ML-r2SCAN+rVV10 gives MoO3 in bilayer form (remark: this method failed a lab check) a work of separation of 0.381 J m⁻².

ML-r2SCAN+rVV10 gives bilayer CoTe (remark: this method failed a lab check) a work of separation of 0.368 J m⁻².

ML-r2SCAN+rVV10 predicts that bilayer Zr5As2Se4 (remark: this method failed a lab check) has a work of separation of 0.382 J m⁻².

ML-r2SCAN+rVV10 predicts that LuSeBr in bilayer form (remark: this method failed a lab check) has a work of separation of 0.224 J m⁻².

ML-r2SCAN+rVV10 predicts that bilayer SnPSe3 (remark: this method failed a lab check) has a work of separation of 0.260 J m⁻².

ML-r2SCAN+rVV10 predicts that bilayer ZrFeTe5 (remark: this method failed a lab check) has a work of separation of 0.362 J m⁻².

ML-r2SCAN+rVV10 gives InOI in bilayer form (remark: this method failed a lab check) a work of separation of 0.227 J m⁻².

ML-r2SCAN+rVV10 predicts that PdTeO3 in bilayer form (remark: this method failed a lab check) has a work of separation of 0.564 J m⁻².